# Output of a DFT surrogate (not first-principles results)

Bi$_2$AuSe$_2$(001) surface in #11 by ML-r2SCAN+rVV10 → WF 4.62 eV
NbIr on O-terminated diamond(001) by ML-r2SCAN with HSE06 band edges (remark: this method failed a lab check) → n-SBH 3.37 eV
GaV$_3$O$_9$ in #12 by ML-r2SCAN+U → optical dielectric constant 5.11
amorphous barium niobium titanium oxide (Nb/(Ba+Nb+Ti) = 0.21, Ti/(Ba+Nb+Ti) = 0.11) by ML-r2SCAN+rVV10 (remark: a learned potential made the glass) → formation energy relative to the pure elements -3.14 eV atom⁻¹